To the reader: each result here is what a machine-learned model estimates the named functional would give, not a calculation or measurement. Some random noise has been added.

For a system consisting of bismuth(0001) in contact with W-terminated tungsten carbide (0001) across an interface containing C at an areal density of 5.1 nm^-2 (remark: not checked against measurements), the surrogate r²SCAN relaxed work of adhesion is 1.0 J m-2.
Result for an overlayer of indium(101) on titanium monosilicide (001) with 1.4e15 atoms/cm² of N at the buried interface (remark: this method has passed no lab check, and failed one on pairs that react), surrogate r2SCAN+rVV10 level, relaxed film-substrate work of separation: 0.7 J m-2.
In surrogate r2SCAN+rVV10, the work of separation after relaxation associated with palladium(111) on molybdenum dioxide (100) with H at a dose of 9.7e14 cm^-2 between them (remark: this method has passed no lab check, and failed one on pairs that react) is 1.2 J m-2.
For reference, the surrogate r2SCAN+rVV10 relaxed work of adhesion for an interface holding 5.3 Al atoms per square nanometre between rhodium(111) and baddeleyite-structured zirconia(-111) (remark: this method failed a lab check: a work of adhesion's change between two substrates) is about 1.42 J m-2.
The relaxed work of separation (cost per unit area of detaching the film, with the impurity on the more favourable face) that surrogate r²SCAN assigns to the indium(101)/sodium fluoride (001) junction incorporating an amount of S equivalent to 0.92 ML (remark: not checked against measurements) is about 0.25 J m-2.
Our surrogate r2SCAN+rVV10 estimate of the relaxed adhesion energy (work per area to split the interface, minimized over which surface keeps the impurity) for molybdenum(110) bonded to V-terminated trivanadium silicide (001) with B at 12.6 atoms per nm² in between (remark: this method has passed no lab check, and failed one on pairs that react) is 5.3 J m-2.
With exchange and correlation described by surrogate r2SCAN+rVV10, the film-substrate work of separation (including relaxation, with the impurity remaining on the surface where it is more stable) for the gold(001)/titanium monosilicide (110) stack with a sheet density of 1.3e15 N atoms per cm² between the layers (remark: this method has passed no lab check, and failed one on pairs that react) is 1.58 J m-2.
In the case of copper(111) in contact with nickel germanide (111) across an interface containing 0.40 ML of Zr (remark: this method has passed no lab check, and failed one on pairs that react), the relaxed work of separation (cost per unit area of detaching the film, with the impurity on the more favourable face) from surrogate r2SCAN+rVV10 is about 2.95 J m-2.
As for the interface between strontium(001) and yttrium monosilicide (010) containing an amount of F equivalent to 0.44 ML (remark: this method has passed no lab check, and failed one on pairs that react), the relaxed work of adhesion with surrogate r2SCAN+rVV10 comes out at about 1.1 J m-2.
[surrogate r²SCAN] The film-substrate work of separation (including relaxation, with the impurity remaining on the surface where it is more stable) for lead(001) in contact with dimolybdenum carbide (111) across an interface containing 4.1 atoms/nm² of C (remark: not checked against measurements) is 0.9 J m-2.
Based on surrogate r²SCAN, the relaxed work of separation for palladium(001)/cadmium fluoride (111) with an amount of C equivalent to 0.73 ML between film and substrate (remark: not checked against measurements) is estimated at about 0.4 J m-2.
The surrogate r2SCAN+rVV10 result for the relaxed interfacial work of separation of an interface holding B at a dose of 9.3e14 cm^-2 between silver(111) and lanthanum oxybromide (001) (remark: this method failed a lab check: a work of adhesion's change between two substrates) is 0.4 J m-2.
For reference, the surrogate r2SCAN+rVV10 film-substrate work of separation (including relaxation, with the impurity remaining on the surface where it is more stable) for the AgMg(110)/ditungsten boride (101) boundary decorated with C impurities at 1.3e15 cm⁻² (remark: this method has passed no lab check, and failed one on pairs that react) is 1.9 J m-2.
Note on lithium tantalate (11-20) coated with nickel(001), with 1.4e15 F atoms per square centimetre at the boundary (remark: not checked against measurements): work of separation (relaxed separated slabs minus the joined interface, per unit area, with the impurity on its preferred side) with surrogate r²SCAN is 0.8 J m-2.
What does surrogate r²SCAN give for the film-substrate work of separation (including relaxation, with the impurity remaining on the surface where it is more stable) of copper(111) on B-terminated rhenium diboride (0001) with O at a dose of 9.8e14 cm^-2 between them (remark: not checked against measurements)? 0.3 J m-2.
In this work, the interfacial work of separation (both surfaces relaxed, impurity retained by the one that binds it more strongly) for the antimony(0001)/B-terminated hafnium diboride (0001) interface after the addition of 9.8 N atoms per square nanometre (remark: this method has passed no lab check, and failed one on pairs that react) at the surrogate r2SCAN+rVV10 level is about 0.5 J m-2.
The surrogate r²SCAN prediction for the separation energy per unit area (after relaxation, impurity kept on the side that minimizes the energy) of an overlayer of indium(101) on Al-terminated Ta2AlC(0001) with 1.1e15 F atoms per square centimetre at the buried interface (remark: not checked against measurements) is 0.5 J m-2.
In surrogate r2SCAN+rVV10, the interfacial work of separation associated with aluminum fluoride (01-12) coated with titanium aluminide (101), with Mg at an areal density of 4.9 nm^-2 at the boundary (remark: this method failed a lab check: a work of adhesion's change between two substrates) is 0.82 J m-2.
